| crystal | symmetry | case | functional | remark | transition level above valence band (0/-1) [eV] |
|---|---|---|---|---|---|
| ordered AlSb₀.₁₂₅As₀.₈₇₅ | F4̄3m | F atom occupying an As lattice site (F_As) | ML-HSE06 | further charges may be stable | 1.46 |
| zinc diphosphide | P4₃2₁2 | Zn-site vacancy (V_Zn) | ML-HSE06 | further charges may be stable | 0.56 |
| Au₃YO₆ | P1̄ | Y-site vacancy (V_Y) | ML-r2SCAN with HSE06 band edges | further charges may be stable | 0.78 |
| CsTaMo₃Se₆S₂ | P6̄m2 | Li atom occupying a Mo lattice site (Li_Mo) | ML-r2SCAN with HSE06 band edges | further charges may be stable | 0.68 |
| Ra₂ErO₃Cl | P4/nmm | O-site vacancy (V_O) | ML-HSE06 | further charges may be stable; 4f levels left out | 5.02 |
| ScSe₂ | C2/m | Si atom occupying a Se lattice site (Si_Se) | ML-HSE06 | further charges may be stable | 0.95 |
| Mg₂GeSe₄ | Pnma | Au atom occupying a Ge lattice site (Au_Ge) | ML-DD-RSH-CAM | further charges may be stable | 1.36 |
| HgIn₄As₄Se | R3m | Mg atom occupying an In lattice site (Mg_In) | ML-HSE06 | further charges may be stable | 0.01 |
| barium fluorosilicate | R3̄m | Ga atom occupying a Si lattice site (Ga_Si) | ML-HSE06 | further charges may be stable | 1.40 |
| Ba₆SnNb₄O₁₈ | R3̄m | N atom occupying an O lattice site (N_O) | ML-DD-RSH-CAM | further charges may be stable | 2.56 |
| In3AlP4 | P-43m | P on Al's site | ML-HSE06 | further charges may be stable | 1.94 |
| thallium(I) formate | Pnna | Pb atom occupying a Tl lattice site (Pb_Tl) | ML-r2SCAN with HSE06 band edges | further charges may be stable | 3.64 |
| TaVO₅ | P2₁2₁2₁ | Al atom occupying a Ta lattice site (Al_Ta) | ML-r2SCAN+rVV10 with HSE06 band edges | further charges may be stable | 1.14 |
| Cu2ZnSnSeS3 | P1 | Al on Sn's site | ML-HSE06 | further charges may be stable | 0.05 |
| Ba₃P₂Se₈ | P2₁/c | K atom occupying a Ba lattice site (K_Ba) | ML-r2SCAN+rVV10 with HSE06 band edges | further charges may be stable | 0.29 |
| CuInZrSe3 | Cmcm | N on Se's site | ML-DD-RSH-CAM | further charges may be stable | 0.00 |